Surrogate-model predictions

Crystal  Symmetry  System  Theory  Migration barrier [eV]
Ge  Fd-3m  Mg migration by the vacancy mechanism, diamond-cubic, on Ge's site, paired with a vacancy of Ge, charge -2  estimated HSE06 hybrid DFT  1.33
rutile GeO<sub>2</sub>  -  vacancy-mediated S diffusion on the O sublattice, net charge 0  estimated r2SCAN meta-GGA  3.68
tetragonal O<sub>3</sub>SrTi  -  interstitial Ni diffusion, doubly positive  ML-estimated r2SCAN meta-GGA  2.06
Si  Fd-3m  Mg migration by the interstitial mechanism, diamond-cubic, charge 0  estimated r2SCAN meta-GGA  1.33
θ-Al<sub>2</sub>O<sub>3</sub>  -  vacancy-mediated C diffusion on the Al sublattice, doubly negative  ML-estimated r2SCAN meta-GGA  3.26
GaN  P63mc  F migration by the interstitial mechanism, wurtzite, charge +1  ML-r2SCAN meta-GGA  1.9
ZrO2  P21/c  Fe migration by the interstitial mechanism, monoclinic, charge +1  surrogate HSE06 hybrid DFT  2.74
bulk 2H-MoS<sub>2</sub>  -  interstitial P diffusion, triply positive  estimated r2SCAN meta-GGA  1.42